Properties predicted by machine learning for possibly hypothetical materials (not simulated directly)

## cubic ZrRu(110) deposited on hexagonal PrBr3(10-10)
ML-r²SCAN+rVV10 with HSE06 band edges results
remark: this method failed a lab check; 4f levels left out
n-type SBH: 0.90 eV

## Te2S3 in P3221, #154, Te vacancy hopping, ion charge: 2, path: the easiest
ML-r²SCAN on a learned potential's paths results
migration barrier E_m: 0.69 eV

## CrPt2Zn in I4/mmm, (116) surface
ML-r²SCAN results
work function Φ: 4.59 eV

## HfMoP4Pd2Au2 in P-3m1, #164
ML-PBEsol + SOC results
ρ(300 K): 41.4 micro-ohm cm

## NdCsSe2 in P63/mmc, #194, temperature: 300
ML-r²SCAN+rVV10 results
isotropic average of the lattice thermal conductivity tensor at 300 K without isotopic disorder (phonon Boltzmann equation, r2SCAN meta-GGA): 2.64 W/m-K

## Ti4KS8 in R-3m, #166
ML-r²SCAN+rVV10 results
predicted E_gap: 0.00 eV

## PtNiMgO4 in R3, #146
ML-HSE results
predicted E_gap: 3.47 eV

## glassy Ga9Te51S40
ML-r²SCAN+D3 results
remark: a learned potential made the glass
formation energy per atom (ΔE_f): -0.10 eV atom⁻¹

## HfMg2Cu2SiSe7 in P-1, temperature: 300
ML-r²SCAN results
isotropic average of the lattice thermal conductivity tensor at 300 K without isotopic disorder (phonon Boltzmann equation, r2SCAN meta-GGA): 1.12 W/m-K

## Cu2As on top of Ge(111)
ML-r²SCAN with HSE06 band edges results
remark: this method failed a lab check
n-type SBH: 0.54 eV

## InYSrCl6 in P-31c, #163
ML-r²SCAN+rVV10 results
conduction-band effective mass: 1.68 m_e

## RuAl(110)–1L-HfSe2 interface
ML-r²SCAN+rVV10 with HSE06 band edges results
remark: this method failed a lab check
n-type SBH: 0.29 eV

## Fm-3m PbF2(110) on P42/mnm GeO2(101)
ML-r²SCAN+rVV10 with HSE06 band edges results
ΔE_v (PbF2 relative to GeO2): -0.07 eV

## Ta3Ir3Mg2Sr4O18 in Imm2, #44, (100) surface plane
ML-r²SCAN results
valence band maximum below the vacuum level: 4.12 eV

## Sn4As3 on InAlP2(110)
ML-r²SCAN with HSE06 band edges results
remark: this method failed a lab check
n-type SBH: 1.12 eV

## CuBe2AlS4 in P1
ML-r²SCAN and r²SCAN+rVV10 results
high-frequency dielectric constant: 5.54